Neural-network predictions for real and hypothetical materials (not simulated directly):

Y5SnGeAs2 (space group I4/mmm, No. 139), neutral missing Y atom (v_Y), at the Y-rich extreme; ML-r2SCAN meta-GGA; formation enthalpy: 1.96 eV
Ba2Ga2Ni4Se5S6 (space group P1, No. 1), neutral missing S atom (v_S), at the S-rich extreme; ML-r2SCAN+rVV10; formation enthalpy: 1.43 eV
CaLaFeZrO6 (space group Pc), neutral La vacancy, La-rich; ML-r2SCAN+U; formation enthalpy: 12.00 eV
AlSi (space group P-1), neutral Si vacancy, Si-rich; ML-r2SCAN meta-GGA; formation enthalpy: 1.44 eV
fcc zinc metal, neutral monovacancy (v_Zn), at the Zn-rich extreme; ML-r2SCAN meta-GGA; formation enthalpy: 0.21 eV
Zr4Th2N (space group I41/amd), neutral N vacancy, N-rich; ML-r2SCAN meta-GGA; formation enthalpy: 4.27 eV
SrPdSi2 (space group Cmcm), neutral Pd vacancy, Pd-rich; ML-r2SCAN meta-GGA; formation enthalpy: 2.34 eV
indium orthovanadate (space group I4_1/a, No. 88), neutral missing O atom (Va_O), at the O-rich extreme; ML-r2SCAN meta-GGA; formation enthalpy: 3.98 eV
K5Li3BaHgNi2As4S4 (space group P-1, No. 2), neutral missing S atom (v_S), at the S-rich extreme; ML-r2SCAN meta-GGA; formation enthalpy: 4.22 eV
Pt4Au5P (space group Cmcm, No. 63), neutral missing P atom (v_P), at the P-rich extreme; ML-r2SCAN meta-GGA; formation enthalpy: 1.57 eV
UFeAl (space group P-62m, No. 189), neutral missing Al atom (v_Al), at the Al-rich extreme; ML-r2SCAN meta-GGA; formation enthalpy: 2.23 eV
tantalum digermanide (space group P6_222, No. 180), neutral missing Ta atom (v_Ta), at the Ta-rich extreme; ML-r2SCAN meta-GGA; formation enthalpy: 2.14 eV
LiWHoO4 (space group P4_122, No. 91), neutral missing O atom (v_O), at the O-rich extreme; ML-r2SCAN+U; formation enthalpy: 5.72 eV
AlCuOGe (space group P4/nmm), neutral Al vacancy, Al-rich; ML-r2SCAN meta-GGA; formation enthalpy: 1.62 eV
CoMnSi (space group Ima2, No. 46), neutral missing Mn atom (v_Mn), at the Mn-rich extreme; ML-r2SCAN meta-GGA; formation enthalpy: 1.67 eV
Cu3VSeS3 (space group R3m, No. 160), neutral missing S atom (Va_S), at the S-rich extreme; ML-r2SCAN meta-GGA; formation enthalpy: 3.81 eV
TiNb3O6 (space group R-3), neutral Ti vacancy, Ti-rich; ML-r2SCAN meta-GGA; formation enthalpy: 7.17 eV
YAg3In2 (space group C2/m, No. 12), neutral missing Ag atom (v_Ag), at the Ag-rich extreme; ML-r2SCAN meta-GGA; formation enthalpy: 0.49 eV
BaScAsO5 (space group P3_121, No. 152), neutral missing Sc atom (v_Sc), at the Sc-rich extreme; ML-r2SCAN meta-GGA; formation enthalpy: 13.71 eV
MoW2O3 (space group Pm-3m, No. 221), neutral missing O atom (v_O), at the O-rich extreme; ML-r2SCAN meta-GGA; formation enthalpy: 4.58 eV
Ni2BeSi (space group Pmn2_1, No. 31), neutral missing Si atom (v_Si), at the Si-rich extreme; ML-r2SCAN meta-GGA; formation enthalpy: 2.13 eV
In2Sc3O8 (space group C2/m, No. 12), neutral missing O atom (v_O), at the O-rich extreme; ML-r2SCAN meta-GGA; formation enthalpy: -0.28 eV
dicalcium stannate (space group I4/mmm, No. 139), neutral missing O atom (v_O), at the O-rich extreme; ML-r2SCAN meta-GGA; formation enthalpy: 4.29 eV
AgIn3S5 (space group Cm, No. 8), neutral missing Ag atom (v_Ag), at the Ag-rich extreme; ML-r2SCAN+rVV10; formation enthalpy: 0.63 eV